Approximate values: calculated results with some random noise added.

The table lists the approximate DFT (r2SCAN) barrier to migration along the (0 0 1) plane for Ru interstitial migration in beryllium monoxide (#186, wurtzite, q = +1, unpaired electrons: 1) as about 1.13 eV.
The entry for rhodium containing dissolved hydrogen at 750 kelvin records the approximate DFT (r2SCAN) free energy of solute segregation to grain boundaries as about -0.49 eV.
In the approximate DFT (r2SCAN) description of the complex formed by a C-on-Si antisite and C-site F in 4H-carborundum, the trap level Et − Ev (0/-) is 2.4 eV.
For v_{Nb}-mediated Ta_{Nb} diffusion in columbium (#229, bcc), approximate DFT (r2SCAN) gives the energy of the highest-lying transition state in which the impurity atom moves as 0.6 eV.
If approximate DFT (r2SCAN) is used for copper containing dissolved germanium at 750 kelvin, the resulting free energy of solute segregation to grain boundaries is about -0.40 eV.
The approximate DFT (r2SCAN) prediction for the site energy w.r.t. the main interface site (substitutional, bulk-like Si) of Si0.5Ge0.5 on (001) Si with B substitution for either Ge or Si at the interface (areal density 1.69 × 10¹⁴ cm⁻²) (remark: the alloy is an ordered stand-in) is 0.2 eV.
At the approximate DFT (r2SCAN) level, the trap level Et − Ev (+/0) for S on Ge's site next to interstitial O in diamond-cubic Ge (Fd-3m) is about 0.77 eV.
Applied to v_{Ni}-mediated Ag_{Ni} diffusion in nickel (#225, fcc), approximate DFT (r2SCAN) gives the dopant–vacancy binding energy (positive for a bound pair) as 0.2 eV.
For the metastable trap level Et − Ev (-/2-) for the complex formed by O-site N and a missing Sc atom in cubic scandium(III) oxide, the approximate DFT (r2SCAN) value is 2.47 eV.
When Fe interstitial migration in yttrium aluminium garnet (#230, garnet, q = +3, unpaired electrons: 5) is treated with approximate hybrid DFT (HSE06), the barrier to long-range migration in three dimensions is 0.72 eV.
The table lists the approximate DFT (r2SCAN) work per unit area to separate the interface without relaxation for a film of Ir3Pb on amorphous Al2O3 (remark: a learned potential made the glass) as about 0.09 J/m2.
This section concerns Cr migration by the interstitial mechanism in WSe2 (P63/mmc, bulk 2H, charge +1, unpaired electrons: 5), whose barrier to migration along the (0 0 1) plane in approximate hybrid DFT (HSE06) is about 0.77 eV.
